In0.125Ga0.875As/In0.25Al0.75As0.1875Sb0.8125 on GaAs0.5625Sb0.4375(001) by ML-HSE06+SOC (remark: this method failed a lab check) → conduction band step from In0.125Ga0.875As to In0.25Al0.75As0.1875Sb0.8125 0.7 eV
GaAs1−xSbx (x = 0.5)/InAs interface, coherently strained to (001)-oriented AlAs0.55Sb0.45 by ML-HSE06+SOC (remark: this method failed a lab check) → conduction band step from GaAs0.5Sb0.5 to InAs -0.6 eV
Si1−xSnx (x = 0.03125)/ZnSe1−xTex (x = 0.4375) interface, coherently strained to (001)-oriented Si0.375Ge0.625 by ML-HSE06+SOC (remark: this method failed a lab check) → conduction band step from Si0.96875Sn0.03125 to ZnSe0.5625Te0.4375 0.7 eV
In0.375Ga0.625As/Al0.375Ga0.625As on GaAs(001) by ML-HSE06+SOC (remark: this method failed a lab check) → conduction band step from In0.375Ga0.625As to Al0.375Ga0.625As 0.6 eV
In0.3125Ga0.6875As0.75Sb0.25/GaAs0.8125P0.1875 on In0.375Al0.625As(001) by ML-HSE06+SOC (remark: this method failed a lab check) → conduction band step from In0.3125Ga0.6875As0.75Sb0.25 to GaAs0.8125P0.1875 0.2 eV
Al0.25Ga0.75As0.9375P0.0625/In0.1875Al0.8125As0.4375P0.5625 interface, coherently strained to (001)-oriented InP by ML-HSE06+SOC (remark: this method failed a lab check) → conduction band step from Al0.25Ga0.75As0.9375P0.0625 to In0.1875Al0.8125As0.4375P0.5625 0.1 eV
Ge/In0.125Al0.875As0.5625Sb0.4375 interface, coherently strained to (001)-oriented InP by ML-HSE06+SOC (remark: this method failed a lab check) → conduction band step from Ge to In0.125Al0.875As0.5625Sb0.4375 0.6 eV
Al0.0625Ga0.9375As0.8125P0.1875/InxAl1−xP (x = 0.3125) interface, coherently strained to (110)-oriented AlAs by ML-HSE06+SOC (remark: this method failed a lab check) → conduction band step from Al0.0625Ga0.9375As0.8125P0.1875 to In0.3125Al0.6875P 0.0 eV
Ge/In0.125Al0.875As on Si0.5Ge0.5(001) by ML-HSE06+SOC (remark: this method failed a lab check) → conduction band step from Ge to In0.125Al0.875As -0.1 eV
Si1−xGex (x = 0.875)/Ge interface, coherently strained to (001)-oriented InAs by ML-HSE06+SOC (remark: this method failed a lab check) → conduction band step from Si0.125Ge0.875 to Ge 0.0 eV
AlAs1−xPx (x = 0.25)/AlP interface, coherently strained to (110)-oriented Si by ML-HSE06+SOC (remark: this method failed a lab check) → conduction band step from AlAs0.75P0.25 to AlP 0.0 eV
In0.9375Al0.0625As/In0.125Al0.875Sb on In0.875Ga0.125P(001) by ML-HSE06+SOC (remark: this method failed a lab check) → conduction band step from In0.9375Al0.0625As to In0.125Al0.875Sb 0.8 eV
InP/In0.125Ga0.875As0.125Sb0.875 on In0.875Al0.125As(001) by ML-HSE06+SOC (remark: this method failed a lab check) → conduction band step from InP to In0.125Ga0.875As0.125Sb0.875 0.3 eV
Cd0.75Mg0.25Se/AlAs0.6875Sb0.3125 on Zn0.125Cd0.875Se(001) by ML-HSE06+SOC (remark: this method failed a lab check) → conduction band step from Cd0.75Mg0.25Se to AlAs0.6875Sb0.3125 0.6 eV
AlN1−xPx (x = 0.6875)/GaSb interface, coherently strained to (001)-oriented In0.75Al0.25As by ML-HSE06+SOC (remark: this method failed a lab check) → conduction band step from AlN0.3125P0.6875 to GaSb 0.6 eV
Si/Si1−xGex (x = 0.125) interface, coherently strained to (110)-oriented Ge by ML-HSE06+SOC (remark: this method failed a lab check) → conduction band step from Si to Si0.875Ge0.125 0.1 eV
In0.3125Al0.6875As/Al0.6875Ga0.3125As0.125P0.875 on AlP(001) by ML-HSE06+SOC (remark: this method failed a lab check) → conduction band step from In0.3125Al0.6875As to Al0.6875Ga0.3125As0.125P0.875 0.0 eV
InxGa1−xP (x = 0.5)/InxAl1−xAs (x = 0.125) interface, coherently strained to (110)-oriented GaAs by ML-HSE06+SOC (remark: this method failed a lab check) → conduction band step from In0.5Ga0.5P to In0.125Al0.875As -0.1 eV
In0.1875Ga0.8125As/In0.3125Al0.6875As0.25P0.75 on GaAs0.875Sb0.125(001) by ML-HSE06+SOC (remark: this method failed a lab check) → conduction band step from In0.1875Ga0.8125As to In0.3125Al0.6875As0.25P0.75 0.3 eV
CdxZn1−xO (x = 0.25)/Mg0.125Cd0.125Zn0.75O interface, coherently strained to (10−10)-oriented ZnO by ML-HSE06+SOC (remark: this method failed a lab check) → conduction band step from Cd0.25Zn0.75O to Mg0.125Cd0.125Zn0.75O 0.4 eV
Al0.5Ga0.5As0.625Sb0.375/In0.8125Al0.1875As0.875Sb0.125 interface, coherently strained to (001)-oriented In0.75Al0.25As by ML-HSE06+SOC (remark: this method failed a lab check) → conduction band step from Al0.5Ga0.5As0.625Sb0.375 to In0.8125Al0.1875As0.875Sb0.125 -0.7 eV
InAs1−xPx (x = 0.625)/In0.6875Al0.3125As0.625P0.375 interface, coherently strained to (001)-oriented GaSb by ML-HSE06+SOC (remark: this method failed a lab check) → conduction band step from InAs0.375P0.625 to In0.6875Al0.3125As0.625P0.375 0.3 eV
InxGa1−xAs (x = 0.5625)/GaAs1−xPx (x = 0.125) interface, coherently strained to (001)-oriented Al0.25Ga0.75P by ML-HSE06+SOC (remark: this method failed a lab check) → conduction band step from In0.5625Ga0.4375As to GaAs0.875P0.125 0.6 eV
InxGa1−xAs (x = 0.75)/In0.1875Al0.4375Ga0.375P interface, coherently strained to (001)-oriented In0.375Al0.625As by ML-HSE06+SOC (remark: this method failed a lab check) → conduction band step from In0.75Ga0.25As to In0.1875Al0.4375Ga0.375P 0.6 eV
AlAs1−xSbx (x = 0.25)/In0.0625Al0.6875Ga0.25As0.5625Sb0.4375 interface, coherently strained to (001)-oriented AlAs0.6875P0.3125 by ML-HSE06+SOC (remark: this method failed a lab check) → conduction band step from AlAs0.75Sb0.25 to In0.0625Al0.6875Ga0.25As0.5625Sb0.4375 0.1 eV
Si0.46875Ge0.53125/Si0.3125Ge0.6875 on Si0.90625Ge0.09375(001) by ML-HSE06+SOC (remark: this method failed a lab check) → conduction band step from Si0.46875Ge0.53125 to Si0.3125Ge0.6875 0.1 eV
AlP/MgS1−xTex (x = 0.5) interface, coherently strained to (001)-oriented GaSb by ML-HSE06+SOC (remark: this method failed a lab check) → conduction band step from AlP to MgS0.5Te0.5 1.0 eV
InxGa1−xAs (x = 0.375)/AlxGa1−xAs (x = 0.125) interface, coherently strained to (110)-oriented GaAs by ML-HSE06+SOC (remark: this method failed a lab check) → conduction band step from In0.375Ga0.625As to Al0.125Ga0.875As 0.3 eV
Si1−xGex (x = 0.71875)/Si1−xGex (x = 0.8125) interface, coherently strained to (001)-oriented Si0.5Ge0.5 by ML-HSE06+SOC (remark: this method failed a lab check) → conduction band step from Si0.28125Ge0.71875 to Si0.1875Ge0.8125 0.0 eV
In0.375Al0.1875Ga0.4375Sb/GaAs1−xSbx (x = 0.5) interface, coherently strained to (001)-oriented In0.1875Ga0.8125As by ML-HSE06+SOC (remark: this method failed a lab check) → conduction band step from In0.375Al0.1875Ga0.4375Sb to GaAs0.5Sb0.5 0.0 eV
InAs1−xSbx (x = 0.0625)/In0.625Al0.1875Ga0.1875As interface, coherently strained to (001)-oriented InP by ML-HSE06+SOC (remark: this method failed a lab check) → conduction band step from InAs0.9375Sb0.0625 to In0.625Al0.1875Ga0.1875As 0.3 eV
AlxGa1−xN (x = 0.1875)/InxGa1−xN (x = 0.125) interface, coherently strained to (10−10)-oriented AlN by ML-HSE06+SOC (remark: this method failed a lab check) → conduction band step from Al0.1875Ga0.8125N to In0.125Ga0.875N -0.6 eV